Machine-learning estimates, not calculations

| Formula | Functional | Remark | Work of separation [J/m²] |
|---|---|---|---|
| Pm-3m ScAl3(110) on Fm-3m LiF(100) | ML-estimated r2SCAN+rVV10 | this method failed a lab check: work of separation | 0.61 |
| cubic lithium fluoride (100)/cubic lithium zinc phosphide (110) interface | ML-estimated r2SCAN+rVV10 | - | 0.45 |
| tetragonal ditantalum boride (211)/hexagonal lithium nitride (11-20) interface | ML-estimated r2SCAN+rVV10 | this method failed a lab check: work of separation | 2.82 |
| tetragonal V$_3$S(110)/tetragonal Na$_4$OI$_2$(001) interface | ML-estimated r2SCAN+rVV10 | this method failed a lab check: work of separation | 0.42 |
| cubic vanadium nitride (100)/monoclinic Ta$_2$Se$_3$(10-1) interface | ML-estimated r2SCAN+rVV10 | - | 0.79 |
| Ca(111) on B-ended TaB2(0001) (aluminium diboride structure) | ML-estimated r2SCAN+rVV10 | this method has passed no lab check, and failed one on pairs that react | 2.96 |
| rhombohedral barium hexafluorosilicate (11-20)/rhombohedral aluminum fluoride (0001) interface | ML-estimated r2SCAN+rVV10 | - | 0.64 |
| Fm-3m Co2FeGa(100) on Pa-3 PdSb2(100) | ML-estimated r2SCAN+rVV10 | - | 2.47 |
| Im-3m V(110) on Pnma Sr3SiO(100) | ML-estimated r2SCAN+rVV10 | this method failed a lab check: work of separation | 1.51 |
| P4/nmm NaMgAs(001) on R-3m Ca2AsI(10-14) | ML-estimated r2SCAN+rVV10 | - | 0.72 |
| Pbcn Mo2C(010) on P3121 IrGe4(0001) | ML-estimated r2SCAN+rVV10 | - | 3.38 |
| cubic niobium nitride (100)/cubic gold(111) interface | ML-estimated r2SCAN+rVV10 | - | 1.73 |
| hexagonal Ru$_7$B$_3$(10-10)/orthorhombic beryllium silicon nitride (010) interface | ML-estimated r2SCAN+rVV10 | this method failed a lab check: work of separation | 2.8 |
| I41/amd YPO4(100) on P63/mmc InSe(0001) | ML-estimated r2SCAN+rVV10 | - | 0.28 |
| cubic chromium(110)/cubic hafnium dodecaboride (110) interface | ML-estimated r2SCAN+rVV10 | - | 5.33 |
| orthorhombic copper germanide (001)/hexagonal cobalt(0001) interface | ML-estimated r2SCAN+rVV10 | - | 3.11 |
| Pm-3m HoTl(100) on R-3m B6O(01-12) | ML-estimated r2SCAN+rVV10 | this method failed a lab check: work of separation | 3.85 |
| platinum silicide (111) covered by rhodium(001) | ML-estimated r2SCAN+rVV10 | this method has passed no lab check, and failed one on pairs that react | 4.29 |
| tetragonal tungsten disilicide (001)/orthorhombic Zr$_3$AlN(021) interface | ML-estimated r2SCAN+rVV10 | - | 4.02 |
| Pnnm PtGe2(101) on Pnnm PtO2(110) | ML-estimated r2SCAN+rVV10 | this method failed a lab check: work of separation | 2.32 |
| cubic nickel disilicide (110)/trigonal hafnium ditelluride (0001) interface | ML-estimated r2SCAN+rVV10 | - | 0.39 |
| P-6m2 MoP(10-10) on P63/mmc TaS2(0001) | ML-estimated r2SCAN+rVV10 | - | 0.58 |
| P6/mmm HfB2(10-11) on P6322 Ni3N(10-11) | ML-estimated r2SCAN+rVV10 | - | 5.06 |
| P-62m Pd2Ge(10-10) on P-3m1 BaMg2Sb2(0001) | ML-estimated r2SCAN+rVV10 | this method failed a lab check: work of separation | 1.57 |